Rough figures, taken from calculations and perturbed at random.

In the approximate r²SCAN with HSE06 band edges description of a film of InP3 on Si(110) (remark: this method failed its lab check), the E_F − E_v at the interface is 0.9 eV.
Going by approximate r²SCAN+rVV10 with HSE06 band edges, the E_F − E_v at the interface for a film of cubic TmMg(110) on hexagonal YCuO2(10-10) (remark: this method failed a lab check: a barrier's change between two metals on one substrate; 4f levels left out) should be about 2.59 eV.
Based on approximate r²SCAN+rVV10 with HSE06 band edges, the E_F − E_v at the interface for the Ni(111)/ZrS2 monolayer junction (remark: this method failed a lab check: a barrier's change between two contacts, against spectra) is estimated at about 1.41 eV.
If approximate r²SCAN with HSE06 band edges is used for a film of NbCrN on InP(110) (remark: this method failed its lab check), the resulting E_F − E_v at the interface is about 0.68 eV.
Using approximate r²SCAN with HSE06 band edges, we find that the E_F − E_v at the interface for a film of TiSi2 on BAs(001) (remark: this method failed a lab check: a barrier's change between two contacts on one III–V crystal; this method failed a lab check: a barrier's change between two nitrides or other such compounds on Si or Ge) is about 0.6 eV.
What does approximate r²SCAN+rVV10 with HSE06 band edges give for the E_F − E_v at the interface of a film of cubic ScAs(100) on cubic Ge(100) (remark: this method failed a lab check: a barrier's change between two metals on one substrate)? -0.31 eV.
Approximate r²SCAN+rVV10 with HSE06 band edges predicts the E_F − E_v at the interface for a film of tetragonal ZrS(001) on trigonal PtS2(0001) (remark: this method failed a lab check: a barrier's change between two metals on one substrate) to be 0.83 eV.
Applied to a film of PdSi on Si(111), with Se segregated at the interface (remark: this method failed its lab check), approximate r²SCAN with HSE06 band edges gives the E_F − E_v at the interface as 0.28 eV.
For a film of orthorhombic NiGe(001) on orthorhombic KAs(001) (remark: this method failed a lab check: a barrier's change between two metals on one substrate), we find the approximate r²SCAN+rVV10 with HSE06 band edges E_F − E_v at the interface to be 0.70 eV.
If you need the E_F − E_v at the interface for a film of CoSi on Si(111), approximate r²SCAN with HSE06 band edges gives about 0.8 eV.
